Estimates, from a fitted model

Table. ML-estimated volume per atom [Å^3].
B4S11Sc2Sr2 | 20.0
F3H4NPb | 10.45
rhombohedral CaGe6Pb8S21 (R-3c) | 24.7
BaHgO10Si4 | 14.20
LiO12Sr4Ta3 | 13.03
CoF3O4Rb2Se | 16.70
Ca3H24As2O8N12 | 9.31
Cl2O3SiZn2 | 17.23
TiP2H18C6O2F4 | 9.88
HfC0.8N0.2 | 12.44
BiBrH4Na2Se4 | 21.1
NdMn6O6 | 12.27
F14O2RuSb2 | 14.58
CaNiCP2H3O10 | 10.18
orthorhombic Nd3Rh4Si4 (Immm) | 18.37
triclinic GaO7VW (P-1) | 14.35